Approximate values from a learned model for materials that may not exist (not calculations)

Ba15Sr6RhW2 in I4/mmm
functional: ML-r2SCAN
magnetic moment per atom: 0.007 Bohr magnetons per atom